CsMg2RhTa3O11(OH) [#22] by ML-r2SCAN -> mh* 7.1 m₀
Li8IrO6 [#196] by ML-r2SCAN -> incompressibility 88 GPa
Ca3Zn7Al4Se15 [#1] by ML-r2SCAN -> electronic part of the relative permittivity at the r²SCAN level 5.84
NaTaO3/AgTa0.5Nb0.5O3 on K0.5Ag0.5TaO3(001) by an ML model of a dielectric-dependent hybrid+SOC (remark: this method failed a lab check) -> barrier height for electrons going from NaTaO3 to AgTa0.5Nb0.5O3 -0.63 eV
Ta3Al6Cr6C2N [#213] by ML-r2SCAN -> ΔHf -0.35 eV atom⁻¹
FeAl(SbO3)2 [#148] by ML-r2SCAN+U -> incompressibility 109 GPa
Sn electrode on HfSiO4 by ML-r2SCAN (remark: a learned potential made the glass) -> rigid work of separation 0.26 J m-2
Hf3Sn3GeO14 [#44] by ML-r2SCANh -> ε(0) 16.4
ordered Cd0.05Zn0.95GeN2 [#1] by ML-HSE06 -> estimated electronic band gap 2.87 eV
DyEr7Bi16Br8O32 [#8] by ML-r2SCAN -> clamped-ion dielectric permittivity ε(∞) 5.29
Sr2Ca2AsPO [#8] by ML-r2SCAN (remark: without LO-TO splitting) -> highest optical phonon frequency at Γ 398 1/cm
HfOs/GaN (000-1) interface by ML-r2SCAN with HSE06 band edges (remark: this method failed a lab check) -> n-type Schottky barrier height 1.13 eV